At the ML-r²SCAN level, Li4Ca2MgTi2N6 (C2/m) shows a formation energy from the elements of -1.21 eV/atom.
According to ML-r²SCAN, AgCu7Mg2 (#65) has an estimated energy gap of 0.00 eV.
According to ML-r²SCAN, Pd2Pt4Rh3 (#12) has a rigidity modulus of 94 GPa.
According to ML-r2SCAN with HSE06 band edges, the LaPt5/c-BN(001) interface (remark: this method failed a lab check) has a φBn of 4.01 eV.